Estimates, from a fitted model

ML-estimated thermal conductivity κ [W/mK]
Al<sub>4</sub>GaAgO<sub>8</sub> = 3.92
Ba<sub>0.96</sub>Mg<sub>0.04</sub>SiO<sub>3</sub> [#167] = 1.96
RbGeInO<sub>4</sub> = 2.75
KRh<sub>2</sub>S<sub>9</sub> = 3.48
HfPd<sub>2</sub> = 19.8
Ca3.3Lu0.7Bi3 = 1.21
ErTaAs [F-43m] = 8.3
RbPb2I5 = 0.334
Pt<sub>0.84</sub>Ti<sub>0.16</sub>CoSb [#216] = 2.53
SmAgSe<sub>2</sub> = 0.85
Zn<sub>0.94</sub>Cd<sub>0.06</sub>Al<sub>2</sub>Se<sub>4</sub> = 2.89
Ba<sub>3</sub>Ca<sub>4</sub>As<sub>4</sub> = 1.25
Mn<sub>3</sub>Sn<sub>2</sub>O<sub>6</sub> = 3.84
BaSiP<sub>2</sub> = 4.03
Zr<sub>2</sub>Al<sub>7</sub>Sn = 24.7
BaSn0.8Co0.2F4 [P4/nmm] = 0.98
Cu<sub>2</sub>HgCd<sub>0.98</sub>Zn<sub>0.02</sub>Se<sub>4</sub> = 1.72
Co<sub>8</sub>SeAs<sub>2</sub>O<sub>16</sub> = 3.17
Ga5O12Yb3 [Ia-3d] = 5.9
CuGeTe<sub>3</sub> = 1.41
HfRhSb = 9.6
SbCdGeAs [Cc] = 2.59
Dy<sub>2</sub>ZrTl<sub>2</sub>S<sub>6</sub> = 0.93
ScTl<sub>0.2</sub>K<sub>0.8</sub>O<sub>2</sub> = 2.56
Ti0.92Ta0.08B = 44.6
Cs<sub>2</sub>BeSbO<sub>3</sub>F<sub>3</sub> = 1.16
DyHS = 4.39
SrSi<sub>3</sub>O = 6.5
ZnCdSb4Te3S5 = 0.61
Sc<sub>3</sub>Ga<sub>5</sub>O<sub>12</sub> = 8.1
NaBiW<sub>2</sub>S<sub>6</sub> = 1.44
Nd<sub>5</sub>Fe<sub>2</sub>O<sub>12</sub> = 2.34